{"compound": "β-Al1.5In0.25Ga0.25O3/β-Al1.25In0.5Ga0.25O3 heterojunction, pseudomorphic on β-Ga2O3(010)", "method": "an ML model of a dielectric-dependent hybrid+SOC", "remark": "this method failed a lab check", "E_c(second layer) - E_c(first layer) [eV]": -0.57}
{"compound": "CaxPb1−xSnO3 (x = 0.5)/LaxY1−xLuO3 (x = 0.5) heterojunction, pseudomorphic on Ba0.5Sr0.5HfO3(001)", "method": "an ML model of a dielectric-dependent hybrid+SOC", "remark": "this method failed a lab check", "E_c(second layer) - E_c(first layer) [eV]": 3.23}
{"compound": "La0.5Bi0.5Al0.75In0.25O3/LaAlxSc1−xO3 (x = 0.5) heterojunction, pseudomorphic on KTaO3(001)", "method": "an ML model of a dielectric-dependent hybrid+SOC", "remark": "this method failed a lab check", "E_c(second layer) - E_c(first layer) [eV]": 1.70}
{"compound": "Ba0.5Pb0.5Hf0.25Sn0.75O3/barium zirconate heterojunction, pseudomorphic on Ba0.5Sr0.5ZrO3(001)", "method": "an ML model of a dielectric-dependent hybrid+SOC", "remark": "this method failed a lab check", "E_c(second layer) - E_c(first layer) [eV]": 0.80}